Machine-learning estimates, not calculations

| compound | symmetry | case | method | remark | result |
|---|---|---|---|---|---|
| cubic BAs | - | one Zn atom in place of a host B atom immediately neighbouring the Sr_B substitutional defect | estimated HSE06 | - | E_B (neutral) 1.14 eV |
| HfZrO4 | Pc | complex of N replacing an O atom and a V_Zr vacancy, an ordered alloy | estimated HSE06 | - | binding energy associated with N_O(-1) + v_Zr(-4) → N_O–v_Zr(-5) -0.67 eV |
| monoclinic ZrO2 | - | nearest-neighbor pair of a zirconium atom at an interstitial site and an extra, interstitial sodium atom | ML-predicted HSE06 | shallow levels aren't counted | energy of the +1/0 transition above the valence band top 4.68 eV |
| 4H-SiC | - | complex of F on the Si site and a Mn atom at an interstitial site | estimated HSE06 | - | fixed-charge binding energy (q = -2) 3.87 eV |
| cubic Sc2O3 | - | nearest-neighbor pair of a carbon interstitial and a Mg_Sc substitution | ML-predicted HSE06 | shallow levels aren't counted | transition level above valence band (-1/-3) 4.41 eV |
| zinc-blende ZnS | - | Al on Zn's site next to B on Zn's site | ML-estimated HSE06 | - | complex binding energy with E_F at mid-gap -0.32 eV |
| α-quartz SiO2 | - | V_O-F_i pair | ML-estimated HSE06 | - | binding energy for E_F pinned at mid-gap 1.92 eV |
| polar orthorhombic HfO2 | - | As_O substitutional defect with a single Sc atom replacing Hf as its nearest neighbour | surrogate HSE06 | shallow levels aren't counted | +2/0 ionization level above the VBM 2.42 eV |